Approximate values from a learned model for real and hypothetical materials (not first-principles results)

Q: What does ML-r2SCAN+rVV10 give for tetragonal Zn2GeSiAs4 (space group I-4)?
A: The m_e* is 0.23 m_e.

Task: estimate the ML-r2SCAN result for LaNi3Rh2 (space group P6/mmm).
Answer: modulus of rigidity (G) 62 GPa

Task: estimate the ML-HSE06 result for monoclinic Y2CoPdO6 (space group P2).
Answer: ΔE_f -2.3 eV/atom

Task: estimate the ML-HSE06 result for ZnCu2O3 (space group Cmmm).
Answer: estimated bandgap energy 2.9 eV